Within ML-r²SCAN, Al and Ti on each other's sites in Ti3AlC2 in P63/mmc (charge: 0) is found to have an energy to exchange two nearby atoms of 3.09 eV. Within ML-r²SCAN, Cu and V on each other's sites in CuV2O6 in P21/c (charge: 0) is found to have an energy to exchange two nearby atoms of 1.90 eV. Br and Tl on each other's sites in Tl3SbBr6 in Ama2 (charge: 0) was studied in ML-r2SCAN+rVV10, where its energy to exchange two nearby atoms equals 1.90 eV. V/Hf site exchange in VHf7C8 in Fm-3m (charge: 0) was studied in ML-r²SCAN, where its energy to exchange two nearby atoms equals 1.55 eV. Within ML-r2SCAN+U, the Cr_Ta + Ta_Cr antisite pair in Fe3Cr3Ta8P4O40 in Pmm2 (charge: 0) is found to have an energy to exchange two nearby atoms of 0.30 eV. Within ML-r2SCAN+rVV10, the S_Sc + Sc_S antisite pair in ScB3S6 in P-6 (charge: 0) is found to have an energy to exchange two nearby atoms of 4.18 eV. Within ML-r²SCAN, Nb and P on each other's sites in Nb3P2 in Pnma (charge: 0) is found to have an energy to exchange two nearby atoms of 4.78 eV. Within ML-r²SCAN, the B_Rh + Rh_B antisite pair in HfRh2B2Os in I4/mmm (charge: 0) is found to have an energy to exchange two nearby atoms of 3.51 eV. Ca and Se on each other's sites in Ca3SeO6 in P21/c (charge: 0) was studied in ML-r²SCAN, where its energy to exchange two nearby atoms equals 5.26 eV. Ba and Y on each other's sites in Ba5Y3S8 in R-3m (charge: 0) was studied in ML-r²SCAN, where its energy to exchange two nearby atoms equals 0.16 eV. Within ML-r²SCAN, Ag and Zn on each other's sites in Ag2ZnSnS4 in I-4 (charge: 0) is found to have an energy to exchange two nearby atoms of 0.43 eV. Si and Sn on each other's sites in Mg2SnSiN4 in I-4 (charge: 0) was studied in ML-r²SCAN, where its energy to exchange two nearby atoms equals 0.46 eV. Within ML-r2SCAN+U, the Fe_P + P_Fe antisite pair in Fe2P4O13 in P21/c (charge: 0) is found to have an energy to exchange two nearby atoms of 2.58 eV. Within ML-r²SCAN, the Zn_Cu + Cu_Zn antisite pair in Zn4Cu3Ir in Pmma (charge: 0) is found to have an energy to exchange two nearby atoms of 0.02 eV. The Al_Ca + Ca_Al antisite pair in AlCaC2 in R-3m (charge: 0) was studied in ML-r²SCAN, where its energy to exchange two nearby atoms equals 3.60 eV. Within ML-r²SCAN, the Ba_Nd + Nd_Ba antisite pair in In2NdBa3O9 in P63/mmc (charge: 0) is found to have an energy to exchange two nearby atoms of 1.75 eV. Within ML-r²SCAN, the Y_S + S_Y antisite pair in CuYCaS3 in P21/m (charge: 0) is found to have an energy to exchange two nearby atoms of 7.70 eV. Within ML-r²SCAN, the Au_Mg + Mg_Au antisite pair in MgAu in P63/mmc (charge: 0) is found to have an energy to exchange two nearby atoms of 1.60 eV. Within ML-r²SCAN, the Re_Ti + Ti_Re antisite pair in Re2Ti in I4/mmm (charge: 0) is found to have an energy to exchange two nearby atoms of 1.73 eV. Within ML-r²SCAN, Cr and W on each other's sites in Sr3Cr2W4 in C2/m (charge: 0) is found to have an energy to exchange two nearby atoms of 0.75 eV. The Ca_Sr + Sr_Ca antisite pair in double perovskite WCaSr2O6 in P21/c (charge: 0) was studied in ML-r²SCAN, where its energy to exchange two nearby atoms equals 0.92 eV. Within ML-r²SCAN, the Al_Sc + Sc_Al antisite pair in Al20Sc2La in Fd-3m (charge: 0) is found to have an energy to exchange two nearby atoms of 1.62 eV. The Au_In + In_Au antisite pair in InAu2Tb2 in P4/mbm (charge: 0) was studied in ML-r²SCAN, where its energy to exchange two nearby atoms equals 1.20 eV. Within ML-r2SCAN+rVV10, the Cs_Te + Te_Cs antisite pair in KCsTe in P4/nmm (charge: 0) is found to have an energy to exchange two nearby atoms of 3.82 eV.